Neural-network predictions for materials that may not exist.

ML-r2SCAN+rVV10 gives CrAgSe₂ (R3m) (evaluated at temperature T = 300 K) a lattice thermal conductivity κ_pure of isotopically pure material of 1.28 W/m·K.

ML-r²SCAN gives Ca₄SiP₄ (P4₂/nmc) an electronic contribution to the dielectric constant of 7.76.

ML-r2SCAN+rVV10 predicts that PtS (110) grown on SiGe (110) (remark: this method failed a lab check) has a separation work of 2.12 J/m².

ML-r²SCAN predicts that Hf₂Au₃KO₆ (C2/m) has an effective mass of electrons of 0.62 m_0.